{"compound": "Cs2In3Ag4B4N", "space_group": "P31m", "method": "ML-r2SCAN+rVV10", "estimated energy gap [eV]": 0.00}